Surrogate-model predictions

* cubic Laves phase PrMg2(110)/half-Heusler DyNiSb(110): surrogate r2SCAN+rVV10 (remark: this method failed a lab check: work of separation) work of separation W_sep 2.13 J/m2
* B2 YbIn(100)/tetragonal SrNb4O6(001): surrogate r2SCAN+rVV10 work of separation W_sep 1.82 J/m2
* hexagonal BeO(11-20)/rhombohedral KLaTe2(01-12): surrogate r2SCAN+rVV10 work of separation W_sep 0.27 J/m2
* hexagonal SrPd5(0001)/rhombohedral B13C2(0001): surrogate r2SCAN+rVV10 work of separation W_sep 4.19 J/m2
* Fm-3m Co(111) on Fd-3m PrMg2(111): surrogate r2SCAN+rVV10 work of separation W_sep 3.11 J/m2
* monoclinic MoTe2(001)/hexagonal Mg(0001): surrogate r2SCAN+rVV10 work of separation W_sep 0.68 J/m2
* orthorhombic BiVO4(010)/orthorhombic AlInN2(110) [wurtzite (10-10)]: surrogate r2SCAN+rVV10 work of separation W_sep 1.34 J/m2
* trigonal Sb2Te(0001)/zinc-blende BN(110): surrogate r2SCAN+rVV10 (remark: this method failed a lab check: work of separation) work of separation W_sep 0.4 J/m2
* hexagonal WC(10-10)/tetragonal NiF2(100): surrogate r2SCAN+rVV10 (remark: this method failed a lab check: work of separation) work of separation W_sep 0.67 J/m2
* hexagonal Co(0001)/rhombohedral BaSnF6(11-20): surrogate r2SCAN+rVV10 (remark: this method failed a lab check: work of separation) work of separation W_sep 0.37 J/m2
* body-centered cubic W(110)/tetragonal Zr2Ni(101): surrogate r2SCAN+rVV10 work of separation W_sep 4.32 J/m2
* scheelite-structured SrMoO4(112) covered by Be(0001): surrogate r2SCAN+rVV10 (remark: this method failed a lab check: a work of adhesion's change between two substrates) work of separation W_sep 0.8 J/m2
* cubic LaH2(111)/rhombohedral RbLuSe2(0001): surrogate r2SCAN+rVV10 (remark: this method failed a lab check: work of separation) work of separation W_sep 0.17 J/m2
* fcc Cu(100)/tetragonal TiAlN2(001) [rock salt (100)]: surrogate r2SCAN+rVV10 work of separation W_sep 2.21 J/m2
* P4/mbm Hf3Si2(110) on Im-3m Fe(100): surrogate r2SCAN+rVV10 work of separation W_sep 4.73 J/m2
* hexagonal MgTe(10-10)/tetragonal Ba2ZnN2(101): surrogate r2SCAN+rVV10 work of separation W_sep 0.59 J/m2
* Pb(111) on N-ended Ta2N(0001) (ε-Fe2N structure): surrogate r2SCAN+rVV10 (remark: this method has passed no lab check, and failed one on pairs that react) work of separation W_sep 0.85 J/m2
* P-3m1 HfS2(0001) on P4/mmm Ca3BN3(110): surrogate r2SCAN+rVV10 work of separation W_sep 0.63 J/m2
* zircon-type NbBO4(110)/hexagonal GaN(10-10): surrogate r2SCAN+rVV10 work of separation W_sep 0.9 J/m2
* Pna21 MgGeN2(010) on R-3c InF3(01-12): surrogate r2SCAN+rVV10 work of separation W_sep 2.13 J/m2
* cubic VH2(110)/rhombohedral Ca2AsI(0001): surrogate r2SCAN+rVV10 (remark: this method failed a lab check: work of separation) work of separation W_sep 0.33 J/m2
* hexagonal NbAu2(11-20)/C11b TaNi2(112): surrogate r2SCAN+rVV10 work of separation W_sep 3.87 J/m2
* Pm-3n V3Sb(111) on P63/mmc Ho(0001): surrogate r2SCAN+rVV10 work of separation W_sep 3.28 J/m2
* orthorhombic ThS2(100)/cubic GeTe(100): surrogate r2SCAN+rVV10 work of separation W_sep 0.38 J/m2
* orthorhombic perovskite GdGaO3(100)/cubic GaN(110): surrogate r2SCAN+rVV10 work of separation W_sep 2.05 J/m2
* A15 Nb3Au(110)/orthorhombic CuSe2(010): surrogate r2SCAN+rVV10 work of separation W_sep 3.91 J/m2
* rhombohedral Ba2NF(10-14)/cubic PrN(100): surrogate r2SCAN+rVV10 work of separation W_sep 0.85 J/m2
* body-centered cubic Ta(100)/tetragonal NbTe4(110): surrogate r2SCAN+rVV10 work of separation W_sep 2.63 J/m2
* Ca(111) on ZrO2(001) (baddeleyite structure): surrogate r2SCAN+rVV10 (remark: this method failed a lab check: a work of adhesion's change between two substrates) work of separation W_sep 1.7 J/m2
* orthorhombic SrSn(001)/palmierite-type Ba3V2O8(0001): surrogate r2SCAN+rVV10 (remark: this method failed a lab check: work of separation) work of separation W_sep 0.48 J/m2
* cubic AcH2(111)/face-centered cubic Pt(111): surrogate r2SCAN+rVV10 work of separation W_sep 3.66 J/m2
* P63/mmc Cd(10-10) on Fm-3m ZrN(100): surrogate r2SCAN+rVV10 work of separation W_sep 1.35 J/m2